Machine-learning estimates for materials that may not exist (not simulated directly).

Q: What does ML-r2SCAN+rVV10 give for cubic NiAl(110) deposited on orthorhombic LaGaO3(100) (remark: this method failed a lab check)?
A: The W_sep is 1.57 J/m^2.

Q: What does ML-r2SCAN+rVV10 give for monoclinic LaVO4(010) deposited on trigonal SrMg2Bi2(10-11) (remark: this method failed a lab check)?
A: The W_sep is 0.64 J/m^2.

Task: estimate the ML-r2SCAN+rVV10 result for hcp Lu(0001) deposited on tetragonal PbTiO3(210) (remark: this method failed a lab check).
Answer: W_sep 3.52 J/m^2

Task: estimate the ML-r2SCAN+rVV10 result for Fm-3m CaO(100) on Fd-3m ZnCr2O4(110), fit 2 (remark: this method failed a lab check).
Answer: W_sep 1.14 J/m^2

Q: What does ML-r2SCAN+rVV10 give for Fm-3m Au(100) on Cmcm Ca3VN3(001) (remark: this method failed a lab check)?
A: The W_sep is 1.82 J/m^2.

Task: estimate the ML-r2SCAN+rVV10 result for rhombohedral TlBiTe2(0001) deposited on monoclinic TaTe2(20-1) (remark: this method failed a lab check).
Answer: W_sep 0.33 J/m^2

Task: estimate the ML-r2SCAN+rVV10 result for Fm-3m LiF(100) on F-43m InP(100) (remark: this method failed a lab check).
Answer: W_sep 0.34 J/m^2

Task: estimate the ML-r2SCAN+rVV10 result for Fm-3m Al(100) on Pnma SrH2(001) (remark: this method failed a lab check).
Answer: W_sep 0.89 J/m^2

Task: estimate the ML-r2SCAN+rVV10 result for tetragonal CuAlSe2(101) deposited on rhombohedral Ga2O3(0001) (remark: this method failed a lab check).
Answer: W_sep 1.05 J/m^2

Q: What does ML-r2SCAN+rVV10 give for rock-salt KH(100) deposited on defect chalcopyrite ZnAl2Te4(100) (remark: this method failed a lab check)?
A: The W_sep is 0.12 J/m^2.

Q: What does ML-r2SCAN+rVV10 give for tetragonal CaO2(001) deposited on tetragonal Ba2CaWO6(001) (remark: this method failed a lab check)?
A: The W_sep is 0.90 J/m^2.

Task: estimate the ML-r2SCAN+rVV10 result for cubic ZnS(110) deposited on cubic PrB6(111) (remark: this method failed a lab check).
Answer: W_sep 0.72 J/m^2

Task: estimate the ML-r2SCAN+rVV10 result for fcc Cu(110) deposited on orthorhombic Sc2Se3(001) (remark: this method failed a lab check).
Answer: W_sep 1.34 J/m^2

Task: estimate the ML-r2SCAN+rVV10 result for hexagonal MoS2(0001) deposited on orthorhombic Ca3SiO(001) (remark: this method failed a lab check).
Answer: W_sep 0.82 J/m^2

Q: What does ML-r2SCAN+rVV10 give for R-3m CaCN2(01-12) on F-43m CuI(110) (remark: this method failed a lab check)?
A: The W_sep is 0.41 J/m^2.

Q: What does ML-r2SCAN+rVV10 give for wolframite InNbO4(010) deposited on orthorhombic Sb2Se3(100) (remark: this method failed a lab check)?
A: The W_sep is 0.39 J/m^2.

Q: What does ML-r2SCAN+rVV10 give for cubic DyH2(111) deposited on tetragonal Ta2Si(112) (remark: this method failed a lab check)?
A: The W_sep is 2.38 J/m^2.

Task: estimate the ML-r2SCAN+rVV10 result for monoclinic La2Si2O7(001) deposited on tetragonal Na2HgO2(001) (remark: this method failed a lab check).
Answer: W_sep 0.68 J/m^2

Task: estimate the ML-r2SCAN+rVV10 result for C2/c Bi2Se3O10(100) on Fm-3m PbSe(110) (remark: this method failed a lab check).
Answer: W_sep 0.34 J/m^2

Q: What does ML-r2SCAN+rVV10 give for hexagonal C(0001) deposited on tetragonal Sr3SiO5(110) (remark: this method failed a lab check)?
A: The W_sep is 0.32 J/m^2.

Task: estimate the ML-r2SCAN+rVV10 result for tetragonal SrGa4(103) deposited on cubic InP(111)B, fit 3 (remark: this method failed a lab check).
Answer: W_sep 1.53 J/m^2

Q: What does ML-r2SCAN+rVV10 give for skutterudite IrAs3(100) deposited on kesterite Cu2ZnSnS4(001) (remark: this method failed a lab check)?
A: The W_sep is 1.27 J/m^2.

Q: What does ML-r2SCAN+rVV10 give for tetragonal BaTe3(100) deposited on cubic GaP(111)B (remark: this method failed a lab check)?
A: The W_sep is 1.03 J/m^2.

Q: What does ML-r2SCAN+rVV10 give for Pm-3m SrTl(110) on Pnma CaTiO3(001) (remark: this method failed a lab check)?
A: The W_sep is 1.31 J/m^2.

Task: estimate the ML-r2SCAN+rVV10 result for β-Mo2N(001) deposited on orthorhombic SrZrO3(010), fit 2 (remark: this method failed a lab check).
Answer: W_sep 2.50 J/m^2

Task: estimate the ML-r2SCAN+rVV10 result for D03 LaMg3(100) deposited on cubic Ge(111), fit 2 (remark: this method failed a lab check).
Answer: W_sep 2.26 J/m^2

Task: estimate the ML-r2SCAN+rVV10 result for δ-NbN(100) deposited on tetragonal HfO2(101) (remark: this method failed a lab check).
Answer: W_sep 1.85 J/m^2

Q: What does ML-r2SCAN+rVV10 give for hexagonal LaZn5(11-21) deposited on orthorhombic KO(111), fit 2 (remark: this method failed a lab check)?
A: The W_sep is 0.77 J/m^2.

Q: What does ML-r2SCAN+rVV10 give for P42/mnm MnO2(100) on C2/m MgMoO4(110) (remark: this method failed a lab check)?
A: The W_sep is 0.71 J/m^2.

Task: estimate the ML-r2SCAN+rVV10 result for P42/mnm TaO2(100) on R-3m Bi2Te2Se(0001) (remark: this method failed a lab check).
Answer: W_sep 0.22 J/m^2

Q: What does ML-r2SCAN+rVV10 give for cubic MgRh2O4(100) deposited on cubic Rb2O(111) (remark: this method failed a lab check)?
A: The W_sep is 1.51 J/m^2.

Task: estimate the ML-r2SCAN+rVV10 result for tetragonal ZrO2(101) deposited on tetragonal CuAlS2(101), fit 2 (remark: this method failed a lab check).
Answer: W_sep 1.26 J/m^2